Neural-network predictions for real and hypothetical materials:

crystal	method	closest atomic contact across the interface [Å]
C2/c Y2SiO5(20-1) on Fm-3m MgS(100)	ML-r2SCAN+rVV10	1.97